Machine-learning estimates, not calculations

I4/mmm MoSi2(110) on I4/mmm Ca4P2O(101)
functional: surrogate r2SCAN+rVV10
remark: this method failed a lab check: work of separation
work of separation per unit area: 1.5 J/m²

Pd2Si(0001) (P-62m) with a NiSi2(111) (Fm-3m) overlayer
functional: surrogate r2SCAN+rVV10
work of separation per unit area: 3.1 J/m²

Im-3m Na(100) on P63/mmc WSe2(0001)
functional: surrogate r2SCAN+rVV10
remark: this method failed a lab check: work of separation
work of separation per unit area: 0.6 J/m²

CuSe2(101) (Pnnm) with a Zr(10-11) (P63/mmc) overlayer
functional: surrogate r2SCAN+rVV10
work of separation per unit area: 4.5 J/m²

Co3O4(110) (Fd-3m) with a MgO(100) (Fm-3m) overlayer
functional: surrogate r2SCAN+rVV10
work of separation per unit area: 1.2 J/m²

Cu2CdGeTe4(001) (I-42m) with an InAs(110) (F-43m) overlayer
functional: surrogate r2SCAN+rVV10
work of separation per unit area: 0.5 J/m²

PtCoO2(0001) (R-3m) with a ZrPtGe(100) (Pnma) overlayer
functional: surrogate r2SCAN+rVV10
work of separation per unit area: 6.1 J/m²

Pm-3m SrMg(110) on Pm-3m LaSn3(110)
functional: surrogate r2SCAN+rVV10
work of separation per unit area: 1.5 J/m²

Ga2O3(100) (C2/m) with a Pr2O2S(0001) (P-3m1) overlayer
functional: surrogate r2SCAN+rVV10
work of separation per unit area: 0.9 J/m²

PtSe2(0001) (P-3m1) with a ZrH2(101) (I4/mmm) overlayer
functional: surrogate r2SCAN+rVV10
work of separation per unit area: 0.9 J/m²

Th2N2Te(103) (I4/mmm) with an AlSb(110) (F-43m) overlayer
functional: surrogate r2SCAN+rVV10
work of separation per unit area: 1 J/m²

BaMg2As2(10-11) (P-3m1) with a Co(111) (Fm-3m) overlayer
functional: surrogate r2SCAN+rVV10
remark: this method failed a lab check: work of separation
work of separation per unit area: 1.4 J/m²

RuS2(100) (Pa-3) with a ScPt(111) (Pm-3m) overlayer
functional: surrogate r2SCAN+rVV10
remark: this method failed a lab check: work of separation
work of separation per unit area: 2.5 J/m²

V3Si(100) (Pm-3n) with a Ti2N(111) (P42/mnm) overlayer
functional: surrogate r2SCAN+rVV10
work of separation per unit area: 4.1 J/m²

CuBS2(101) (I-42d) with a HoRh(110) (Pm-3m) overlayer
functional: surrogate r2SCAN+rVV10
remark: this method failed a lab check: work of separation
work of separation per unit area: 2.2 J/m²

SrSe(100) (Fm-3m) with a RuSb2(110) (Pnnm) overlayer
functional: surrogate r2SCAN+rVV10
work of separation per unit area: 0.4 J/m²

AgYTe2(001) (P-421m) with a VP(10-10) (P63/mmc) overlayer
functional: surrogate r2SCAN+rVV10
remark: this method failed a lab check: work of separation
work of separation per unit area: 0.8 J/m²

Pm-3m VTc(110) on R-3m KLaS2(10-11)
functional: surrogate r2SCAN+rVV10
remark: this method failed a lab check: work of separation
work of separation per unit area: 1.5 J/m²

AgYTe2(001) (P-421m) with a Fe(110) (Im-3m) overlayer
functional: surrogate r2SCAN+rVV10
remark: this method failed a lab check: work of separation
work of separation per unit area: 1.6 J/m²

I222 Ag2BaSnSe4(001) on Pnna GeAsSe(001)
functional: surrogate r2SCAN+rVV10
work of separation per unit area: 0.3 J/m²

AgMg(110) on TiO2(100) (rutile type)
functional: surrogate r2SCAN+rVV10
remark: this method failed a lab check: a work of adhesion's change between two substrates
interface separation energy: 1.2 J/m²

Pd4Se(001) (P-421c) with a ZrIr3(100) (Pm-3m) overlayer
functional: surrogate r2SCAN+rVV10
work of separation per unit area: 4.5 J/m²

Zn2SnO4(010) (Imma) [spinel (110)] with an InTe(110) (Fm-3m) overlayer
functional: surrogate r2SCAN+rVV10
remark: this method failed a lab check: work of separation
work of separation per unit area: 1.3 J/m²

Pm-3m LuMg(100) on Fm-3m Co2FeGa(100)
functional: surrogate r2SCAN+rVV10
work of separation per unit area: 4.1 J/m²

P2O5(100) (Pnma) with a MgTe2(110) (Pa-3) overlayer
functional: surrogate r2SCAN+rVV10
work of separation per unit area: 0.6 J/m²

RuAl(111) (Pm-3m) with a Ta4AlC3(0001) (P63/mmc) overlayer
functional: surrogate r2SCAN+rVV10
work of separation per unit area: 5.1 J/m²

CaSnO3(100) (Pnma) with a BaMgF4(010) (Cmc21) overlayer
functional: surrogate r2SCAN+rVV10
work of separation per unit area: 1 J/m²

P63/mmc MnSb(10-10) on P4mm BaTiO3(100)
functional: surrogate r2SCAN+rVV10
remark: this method failed a lab check: work of separation
work of separation per unit area: 0.6 J/m²

Pm-3m HfRu(110) on I-42d CuGaSe2(110)
functional: surrogate r2SCAN+rVV10
remark: this method failed a lab check: work of separation
work of separation per unit area: 2.3 J/m²

Sn(100) on Sr-terminated cubic perovskite-structured SrMoO3(001)
functional: surrogate r2SCAN+rVV10
remark: this method has passed no lab check, and failed one on pairs that react
interface separation energy: 1 J/m²

PdF4(010) (Fdd2) with a MoN(10-11) (P63mc) overlayer
functional: surrogate r2SCAN+rVV10
remark: this method failed a lab check: work of separation
work of separation per unit area: 5.2 J/m²

Fm-3m Au(110) on P63/mmc BaAgP(10-10)
functional: surrogate r2SCAN+rVV10
remark: this method failed a lab check: work of separation
work of separation per unit area: 1.7 J/m²